Machine-learning estimates, not calculations

[surrogate HSE06] α-quartz SiO2, Ge on Si's site next to Se on O's site: charge-conserving binding energy for Ge_Si(-1) + Se_O(0) → Ge_Si–Se_O(-1) = 0.94 eV
[surrogate HSE06] wurtzite ZnO, nearest-neighbour pair of N substituting for O and the Cl_i defect: association energy for N_O(0) + Cl_i(+1) → N_O–Cl_i(+1) = 0.44 eV
[surrogate HSE06] crystalline InGaZnO4, with Ga and Zn ordered in rows, Ge_Ga-K_Zn pair: binding energy (positive if they attract) (Fermi level at the valence band's top) = -0.09 eV
[ML-HSE06] monoclinic ZrO2 (P21/c), complex of Sc replacing a Zr atom and a W atom occupying a Zr site: pair binding energy (Sc_Zr(-1) + W_Zr(-1) → Sc_Zr–W_Zr(-2)) = -0.13 eV
[ML-HSE06] monoclinic HfO2, Sc-on-Hf substitution in the first coordination shell of the Be_Hf substitutional defect: binding energy (positive if they attract) (between neutral defects) = 1.09 eV
[surrogate HSE06] zinc-blende AlAs, Ga on Al's site next to S on As's site: binding energy of the complex formed via Ga_Al(0) + S_As(+1) → Ga_Al–S_As(+1) = 0.1 eV
[surrogate HSE06] 4H-SiC, Al replacing a C atom paired with N replacing a C atom: binding energy when E_F lies at the valence band's top = -0.33 eV
[ML-HSE06] wurtzite GaN, single Ga interstitial as a nearest neighbour of a single F atom replacing N: binding energy (positive if they attract) (between neutral defects) = 1.93 eV
[ML-predicted HSE06] zinc-blende SiGe (F-43m), S_Si-V_Si complex, an ordered alloy: binding energy (positive if they attract) (S_Si(0) + v_Si(-2) → S_Si–v_Si(-2)) = 1.29 eV
[estimated HSE06] 3C-GaP, nearest-neighbour pair of Mg on the Ga sublattice and Be occupying one Ga site: binding energy with the Fermi level at mid-gap = -0.32 eV
[estimated HSE06] sinoite (Si2N2O), 1NN complex of substitutional As on the N site with Sr substituting for Si: Fermi-level-dependent binding energy at the conduction band's bottom = -0.17 eV
[surrogate HSE06] rutile GeO2 (P42/mnm), Ge vacancy directly beside the Zr_Ge substitutional defect: complex binding energy for total charge -4 = 0.73 eV